Machine-learning estimates, not calculations

[ML-estimated HSE06] α-quartz SiO2, P at an O site paired with a vacant Si site (remark: shallow levels aren't counted): 0/-1 level, VBM-referenced = 4.26 eV
[ML-estimated HSE06] 4H-SiC, Br_Si-Cu_i complex: binding energy (positive if they attract) (Br_Si(-1) + Cu_i(-1) → Br_Si–Cu_i(-2)) = 0.86 eV
[ML-estimated HSE06] silicon, nearest-neighbour pair of an extra C atom between lattice sites and the Ti-on-Si substitution (remark: shallow levels aren't counted): energy of the +1/0 transition above the valence band top = 0.33 eV
[ML-HSE06] sapphire (Al2O3), Ca on Al's site next to K on Al's site: complex binding energy with E_F at the conduction band's bottom = -0.54 eV